# A fitted model's guesses for known or invented materials (not calculations)

## ScIr<sub>3</sub>Al<sub>2</sub> (P4/mmm)
ML-r2SCAN meta-GGA results
hydrostatic bulk modulus: 220 GPa

## SrPtGe<sub>2</sub>Si (I4mm)
ML-r2SCAN meta-GGA results
hydrostatic bulk modulus: 95 GPa

## Y<sub>2</sub>In<sub>4</sub>O<sub>9</sub> (Pbam)
ML-r2SCAN meta-GGA results
hydrostatic bulk modulus: 148 GPa

## NbPd<sub>8</sub>Zn<sub>2</sub> (C2/m)
ML-r2SCAN meta-GGA results
hydrostatic bulk modulus: 175 GPa

## Nb2Pt9Ag (P4/mmm)
ML-r2SCAN meta-GGA results
hydrostatic bulk modulus: 247 GPa

## Sr2ZnF6 (Cmce)
ML-r2SCAN meta-GGA results
hydrostatic bulk modulus: 73 GPa

## MgNb<sub>2</sub>Co<sub>3</sub> (P4/mmm)
ML-r2SCAN meta-GGA results
hydrostatic bulk modulus: 129 GPa

## Sc<sub>5</sub>IrAl<sub>4</sub> (P4/mmm)
ML-r2SCAN meta-GGA results
hydrostatic bulk modulus: 93 GPa